Machine-learning estimates, not calculations

ML-predicted r2SCAN+rVV10 run on BaNiO₃ (11-20) on top of CaO₂ (001) finished: work of separation = 0.92 J/m²
ML-predicted r2SCAN+rVV10 run on Pt₂Ge (11-21) on top of In (101) finished: work of separation = 2.12 J/m²
ML-predicted r2SCAN+rVV10 run on CoAl (110) deposited on LiGaO₂ (100) (remark: this method failed a lab check: a work of adhesion's change between two substrates) finished: work of separation = 1.98 J/m²
ML-predicted r2SCAN+rVV10 run on TiW (100) [bcc (100)] on top of KI (100) (remark: this method failed a lab check: work of separation) finished: work of separation = 0.47 J/m²
ML-predicted r2SCAN+rVV10 run on LaMg (100) on top of Al (100) finished: work of separation = 2.22 J/m²
ML-predicted r2SCAN+rVV10 run on TaNi₂ (112) on top of Mg (0001) finished: work of separation = 2.92 J/m²
ML-predicted r2SCAN+rVV10 run on P4/mbm Nb3B2(111) on P42/mnm MgF2(101) (remark: this method failed a lab check: work of separation) finished: work of separation = 1.38 J/m²
ML-predicted r2SCAN+rVV10 run on Pm-3m HoTl(100) on P63mc GaN(10-10) (remark: this method failed a lab check: work of separation) finished: work of separation = 2.77 J/m²